Surrogate-model predictions

Calculations on Lu occupying one Hf site immediately neighbouring the N_O substitutional defect in monoclinic HfO2 with ML-predicted HSE06 (remark: shallow levels aren't counted) yield a ε(+1/-2) referenced to the valence band edge of 2.08 eV.